HfNiPdPt (Pmmm) by ML-r²SCAN => plasmonic FOM (−Re ε/Im ε) at 633 nm 0.0
Ca3Ga4Fe6Si4Ir2 (Immm) by ML-r²SCAN => plasmonic FOM (−Re ε/Im ε) at 633 nm 0.1
SnPd5InP2 (P4/mmm) by ML-r²SCAN => plasmonic FOM (−Re ε/Im ε) at 633 nm 0.4
Pd3Ga3Ge2 (Pmmm) by ML-r²SCAN => plasmonic FOM (−Re ε/Im ε) at 633 nm 0.5
CaSn8 (R-3m) by ML-r²SCAN => plasmonic FOM (−Re ε/Im ε) at 633 nm 0.4
YMg6Hf (Cmmm) by ML-r²SCAN => plasmonic FOM (−Re ε/Im ε) at 633 nm 0.2
Ag4Zn2Al3 (C2/m) by ML-r²SCAN => plasmonic FOM (−Re ε/Im ε) at 633 nm 0.6
Zr3Co2Ru (P4/mmm) by ML-r²SCAN => plasmonic FOM (−Re ε/Im ε) at 633 nm 0.0